Output of a DFT surrogate for materials that may not exist

ML-r2SCAN predicts that Rh₅ZrAs (P4/mmm) has a G of 98 GPa.

ML-r2SCAN+rVV10 with HSE06 band edges gives a tetragonal Ba₃In₂O₆(001)/cubic ZnSe(110) heterostructure a valence-band edge of the film above that of the substrate of -0.9 eV.

ML-r2SCAN+rVV10, averaged at 300 K gives Cd₄Te₃Se (Pmm2) a ⟨mh*⟩ of 0.5 mₑ.

ML-r2SCAN+rVV10 with HSE06 band edges predicts that Ga vacancy in Cs2Ga2Te3Se (C2) (in the growth that favours it most) (remark: further charges may be stable) has a defect formation energy E^f for a mid-gap Fermi level of 1.4 eV.